Estimated by a model fitted to DFT

| crystal | symmetry | system | functional | remark | result |
|---|---|---|---|---|---|
| beta-Ga2O3 | C2/m | Nb_Ga-Zr_Ga complex | ML-HSE06 | - | energy released by the reaction Nb_Ga(0) + Zr_Ga(+1) → Nb_Ga–Zr_Ga(+1) 0.15 eV |
| AlAs | F-43m | diffusing N interstitials [-2], zinc-blende | ML-predicted r2SCAN | - | kinetic barrier to long-range diffusion 1.53 eV |
| bixbyite In2O3 | - | Lu at a site normally held by In adjacent to Mo substituting for In | estimated HSE06 | shallow levels aren't counted | E(+3/+2) − E_VBM 1.63 eV |
| bixbyite Sc2O3 | - | Re interstitial with charge +3 | ML-r2SCAN | - | migration enthalpy 2.33 eV |
| 2H-WSe2 | P63/mmc | Sn-on-W substitution next to C at a site normally held by Se | ML-HSE06 | - | neutral complex dissociation energy 0.35 eV |
| 4H-SiC | - | Se in place of one Si atom paired with a C vacancy | estimated HSE06 | shallow levels aren't counted | 0/-1 level, VBM-referenced 2.68 eV |
| gallium phosphide | - | complex of substitutional Zn on the Ga site and vanadium in an interstitial position | ML-predicted HSE06 | shallow levels aren't counted | transition level ε(0/-) measured down from the CBM 0.12 eV |
| rutile GeO2 | - | Ca on Ge's site next to Ga on Ge's site | ML-estimated HSE06 | - | binding energy (positive if they attract) (Fermi level at mid-gap) -0.78 eV |